La3Cu2Pt (Cmmm, orthorhombic)
functional: ML-r²SCAN
N(EF): 0.79 per eV per atom

EuIrInSi (C2/m, monoclinic)
functional: ML-r²SCAN
N(EF): 0.652 per eV per atom

YInNiRh (P4/mmm)
functional: ML-r²SCAN
N(EF): 0.654 per eV per atom

La2CuGa3 (Pmm2, orthorhombic)
functional: ML-r²SCAN
N(EF): 0.73 per eV per atom